Estimates, from a fitted model

ML-estimated energy of formation [eV/atom]
NiCo2Ge = -0.21
Sb2Se5 = -0.17
Mg4AgSbP2 = -0.61
NdCoSe3 = -1.23
Tm5In3 = -0.51
Ag3NbO4 = -1.32
K3CaPdBr7 = -1.71
Y3AsSe3 = -1.99
CaO6 = -0.84
CsY3F10 (space group Cmce) = -4.25
tetragonal KReTe4 (space group I41/a, No. 88) = -0.29
SnFe3Cu2S6 = -0.54
RhPO4 = -1.79
GaInO6Se = -1.51
MgS6O13 = -1.38
LaBe2I3Cl4 = -1.66
LuB6 = -0.41
Cu0.4Zn0.6Cr2S4 = -0.90
AgHF2 = -1.38
Rb2TlKH6 = -0.20
LiLaO2 = -3.13
ErBi10 = -0.14
Ir4Ni = 0.03
Cs2LiCeCl6 = -2.49